Output of a DFT surrogate for possibly hypothetical materials (not first-principles results):

interface between VIr and β-Ga$_{2}$O$_{3}$(100) by ML-r2SCAN with HSE06 band edges (remark: this method failed a lab check) -> electron barrier 0.41 eV
NbRh on CdTe(001) by ML-r2SCAN with HSE06 band edges (remark: this method failed a lab check) -> electron barrier 0.50 eV
NiGe on β-Ga2O3(010) by ML-r2SCAN with HSE06 band edges (remark: this method failed a lab check) -> electron barrier 0.87 eV
interface between CaGe and 3C-SiC(100) by ML-r2SCAN with HSE06 band edges (remark: this method failed a lab check) -> electron barrier 0.40 eV
PdGa on AlGaN2(0001) by ML-r2SCAN with HSE06 band edges (remark: this method failed a lab check) -> electron barrier 1.92 eV
interface between TiRe and AlGaAs$_{2}$(001) by ML-r2SCAN with HSE06 band edges (remark: this method failed a lab check) -> electron barrier 0.83 eV
TaNi2Ga on InP(110) by ML-r2SCAN with HSE06 band edges (remark: this method failed a lab check) -> electron barrier 0.26 eV
interface between LaRu$_{2}$ and 6H-SiC(000$\bar{1}$) by ML-r2SCAN with HSE06 band edges (remark: this method failed a lab check) -> electron barrier 1.27 eV
interface between WB$_{2}$ and H-terminated diamond(110) by ML-r2SCAN with HSE06 band edges (remark: this method failed a lab check) -> electron barrier 4.91 eV
interface between SrSi and Cd$_{2}$SeTe(001) by ML-r2SCAN with HSE06 band edges (remark: this method failed a lab check) -> electron barrier -0.40 eV
interface between TiPt$_{3}$ and diamond(111) by ML-r2SCAN with HSE06 band edges (remark: this method failed a lab check) -> electron barrier 4.22 eV
Au2Pb on c-BN(110) by ML-r2SCAN with HSE06 band edges (remark: this method failed a lab check) -> electron barrier 1.97 eV
interface between VH$_{2}$ and GaN(000$\bar{1}$) by ML-r2SCAN with HSE06 band edges (remark: this method failed a lab check) -> electron barrier 0.59 eV
interface between YIn and CdS(10$\bar{1}$0) by ML-r2SCAN with HSE06 band edges (remark: this method failed a lab check) -> electron barrier -0.18 eV
interface between Sr$_{5}$Ge$_{3}$ and AlGaN$_{2}$(10$\bar{1}$0) by ML-r2SCAN with HSE06 band edges (remark: this method failed a lab check) -> electron barrier 1.93 eV
interface between NbGe$_{2}$ and ZnSe(001) by ML-r2SCAN with HSE06 band edges (remark: this method failed a lab check) -> electron barrier 1.15 eV